Output of a DFT surrogate for possibly hypothetical materials (not simulated directly).

PdCu5Au2 (I4/mmm); ML-r2SCAN; shear modulus: 48.0 GPa
glassy Ta0.53Si0.28Sc0.19Ox; ML-HSE06 (remark: a learned potential made the glass); estimated gap with tail states: 4.93 eV